ML-HSE06 + spin-orbit coupling gives the GaSb/In<sub>0.5625</sub>Ga<sub>0.4375</sub>As<sub>0.625</sub>Sb<sub>0.375</sub> interface, strained to InP (001) (remark: this method failed a lab check) a hole barrier from GaSb into In<sub>0.5625</sub>Ga<sub>0.4375</sub>As<sub>0.625</sub>Sb<sub>0.375</sub> of 0.36 eV.
ML-G0W0 with spin-orbit coupling gives SrICl (Pnma) a predicted band gap of 6.20 eV.
an ML model of a dielectric-dependent hybrid + spin-orbit coupling predicts that β-Al0.5In0.25Ga1.25O3/β-AlGaO3 on β-Al0.75Ga1.25O3(−201) (remark: this method failed a lab check) has a hole barrier from β-Al<sub>0.5</sub>In<sub>0.25</sub>Ga<sub>1.25</sub>O<sub>3</sub> into β-AlGaO<sub>3</sub> of 0.42 eV.
ML-r²SCAN gives MgLi<sub>14</sub>F<sub>16</sub> (I4/mmm) an electron effective mass m* of 0.76 m0.
ML-r2SCAN+rVV10 gives amorphous silicon aluminum boron oxide (Al/(Si+Al+B) = 0.34, B/(Si+Al+B) = 0.06) (remark: a learned potential made the glass) a material density of 2.38 g/cm^3.
ML-r²SCAN predicts that LiSiInO<sub>4</sub> (I-4) has an isotope-pure κ<sub>ph</sub> at T = 300 K, averaged over directions (BTE, r2SCAN) of 9.2 W/(m K).
ML-r2SCAN+rVV10 gives a (10-11) slab of Ta<sub>3</sub>TiO<sub>6</sub> (R-3) a valence band maximum below the vacuum level of 4.50 eV.
ML-HSE gives a (100) slab of TmO<sub>2</sub>H<sub>2</sub>Br (P2<sub>1</sub>/m) (from the bulk band edges) (remark: 4f levels left out) a valence band maximum below the vacuum level of 7.53 eV.
ML-r²SCAN gives Ta2TiNbC2 (I-4m2) a predicted band gap of 0.00 eV.
ML-r2SCAN+rVV10 predicts that the (10-1) surface of K2PbSnBr2Cl4 (P1) has an E<sub>surf</sub> of 0.23 J m⁻².
ML-r2SCAN+rVV10 gives I41/a SrWO4(001) on P4/mmm MnGa(101) (remark: this method failed a lab check) a W<sub>sep</sub> of 0.81 J m⁻².
ML-r2SCAN+rVV10 with HSE06 band edges predicts that I41/amd Sn(110) on Pm-3m K3AuO(110) (remark: this method failed a lab check) has an E<sub>c</sub> − E<sub>F</sub> at the interface of 0.53 eV.
ML-HSE06+D3 gives GaCsTe<sub>2</sub> (Pm) a formation energy per atom of -0.80 eV/atom.
ML-r²SCAN gives CrCeO4(OH)2 (P-1) an electron effective mass m* of 15.1 m0.
ML-r2SCAN+rVV10 gives amorphous Sr-Mg-O (cation ratio Sr:Mg = 86:14) (remark: a learned potential made the glass) a ΔE<sub>f</sub> of -2.86 eV/atom.
an ML model of a learned potential predicts that amorphous Si60Y32Ti8 oxide has a mass density ρ<sub>m</sub> of 3.27 g/cm^3.
ML-r2SCAN with HSE06 band edges gives a S-site vacancy (V<sub>S</sub>) in HgCu<sub>2</sub>SiSSe<sub>3</sub> (Cm) (in the growth that favours it most) (remark: further charges may be stable) an E<sub>form</sub> (E<sub>F</sub> at midgap) of 1.17 eV.
ML-HSE06 + spin-orbit coupling predicts that the Al<sub>0.8125</sub>In<sub>0.1875</sub>Sb/Zn<sub>0.5</sub>Mg<sub>0.5</sub>Se<sub>0.125</sub>Te<sub>0.875</sub> interface, strained to GaSb (110) (remark: this method failed a lab check) has an electron barrier from In<sub>0.1875</sub>Al<sub>0.8125</sub>Sb into Zn<sub>0.5</sub>Mg<sub>0.5</sub>Se<sub>0.125</sub>Te<sub>0.875</sub> of 0.09 eV.
ML-HSE predicts that YMg2TaN4 (Pmn21) has a high-frequency dielectric constant of 4.87.
ML-r2SCAN with HSE06 band edges predicts that a W dopant on a Nb site (W<sub>Nb</sub>) in ordered LiTa<sub>0.125</sub>Nb<sub>0.875</sub>O<sub>3</sub> (R3) (remark: further charges may be stable) has a trap level E<sub>t</sub> − E<sub>v</sub> (0/+1) of 4.21 eV.
ML-r2SCAN+rVV10 predicts that 1L GeSe contacted by Y (0001) has a work per unit area to rigidly separate the interface of 4.29 J m⁻².
an ML model of a dielectric-dependent hybrid + spin-orbit coupling gives the β-AlGa<sub>0.75</sub>In<sub>0.25</sub>O<sub>3</sub>/β-Ga<sub>2</sub>O<sub>3</sub> interface, strained to β-Al<sub>0.25</sub>In<sub>0.25</sub>Ga<sub>1.5</sub>O<sub>3</sub> (010) (remark: this method failed a lab check) a hole barrier from β-AlIn<sub>0.25</sub>Ga<sub>0.75</sub>O<sub>3</sub> into β-Ga<sub>2</sub>O<sub>3</sub> of -0.09 eV.
ML-r²SCAN gives amorphous SiScSrON (21.7 at.% Si, 9.2 at.% Sc, 9.2 at.% Sr, 46.7 at.% O and 13.2 at.% N) (remark: a learned potential made the glass) a formation energy E<sub>f</sub> of -2.78 eV/atom.
ML-r2SCAN+rVV10 gives amorphous Si88Hf12 oxynitride with 14% N (remark: a learned potential made the glass) a Young's modulus E of 89 GPa.